Estimated by a model fitted to DFT

1. Nb<sub>4</sub>N<sub>5</sub>(001)/Ir(111) interface: surrogate r2SCAN+rVV10 ideal work of separation (W<sub>sep</sub>) 3.06 J/m^2
2. Cs2PtCl6(111) with a ThNi2(0001) overlayer: surrogate r2SCAN+rVV10 (remark: this method failed a lab check: work of separation) ideal work of separation (W<sub>sep</sub>) 2.03 J/m^2
3. R-3m RbPrSe2(10-11) on Fm-3m CsF(100): surrogate r2SCAN+rVV10 ideal work of separation (W<sub>sep</sub>) 0.23 J/m^2
4. NbB(001)/FeAl<sub>6</sub>(100) interface: surrogate r2SCAN+rVV10 ideal work of separation (W<sub>sep</sub>) 3.83 J/m^2
5. NiGe(001)/PdCu<sub>3</sub>(100) interface: surrogate r2SCAN+rVV10 ideal work of separation (W<sub>sep</sub>) 3.02 J/m^2
6. CaMg<sub>2</sub>As<sub>2</sub>(0001)/BeAl<sub>2</sub>O<sub>4</sub>(100) interface: surrogate r2SCAN+rVV10 ideal work of separation (W<sub>sep</sub>) 1.79 J/m^2
7. La(001) on top of monoclinic tungsten trioxide-type WO<sub>3</sub>(−101): surrogate r2SCAN+rVV10 (remark: this method failed a lab check: a work of adhesion's change between two substrates) separation work 2.16 J/m^2
8. tetragonal MoO<sub>2</sub>(101)/Cd(10-11) interface: surrogate r2SCAN+rVV10 ideal work of separation (W<sub>sep</sub>) 1.06 J/m^2
9. R-3m RbLaO2(10-14) on P-4m2 Si3Ge(110) [diamond structure (100)]: surrogate r2SCAN+rVV10 ideal work of separation (W<sub>sep</sub>) 1.4 J/m^2
10. Fd-3m LuIr2(100) on Pm-3m BaZrO3(100): surrogate r2SCAN+rVV10 (remark: this method failed a lab check: work of separation) ideal work of separation (W<sub>sep</sub>) 2.02 J/m^2
11. I4/mcm KN3(112) on P63mc BeO(10-10): surrogate r2SCAN+rVV10 ideal work of separation (W<sub>sep</sub>) 0.67 J/m^2
12. SrZn<sub>2</sub>As<sub>2</sub>(10-11)/BaTe<sub>2</sub>(112) interface: surrogate r2SCAN+rVV10 ideal work of separation (W<sub>sep</sub>) 0.53 J/m^2
13. RhSi(100)/trigonal SiO<sub>2</sub>(10-11) interface: surrogate r2SCAN+rVV10 (remark: this method failed a lab check: work of separation) ideal work of separation (W<sub>sep</sub>) 2.1 J/m^2
14. hexagonal Co(10-10)/SrGd<sub>2</sub>O<sub>4</sub>(100) interface: surrogate r2SCAN+rVV10 (remark: this method failed a lab check: work of separation) ideal work of separation (W<sub>sep</sub>) 1.18 J/m^2
15. MgO(100)/SrHBr(001) interface: surrogate r2SCAN+rVV10 ideal work of separation (W<sub>sep</sub>) 0.27 J/m^2
16. Immm Sr2PdO3(001) on R-3c AlF3(10-14): surrogate r2SCAN+rVV10 ideal work of separation (W<sub>sep</sub>) 0.67 J/m^2